K2Ni2O3 (P21/c); ML-hybrid DFT (HSE06); predicted band gap: 3.2 eV
La2W2O9 (P21/c); ML-hybrid DFT (HSE06); predicted band gap: 4.6 eV
VCu2Te4Se (P21/c); ML-hybrid DFT (HSE06); predicted band gap: 0.0 eV
AcTa2NbN6 (P21/c); ML-hybrid DFT (HSE06); predicted band gap: 1.8 eV
BaAl2O3(TeO3) (P1); ML-hybrid DFT (HSE06); predicted band gap: 4.9 eV
Zr2SeS5 (Pm); ML-hybrid DFT (HSE06); predicted band gap: 1.7 eV
C15H15NO4 (P-1); ML-hybrid DFT (HSE06); predicted band gap: 3.4 eV
Ni3TeO6 (Pnnm); ML-hybrid DFT (HSE06); predicted band gap: 3.2 eV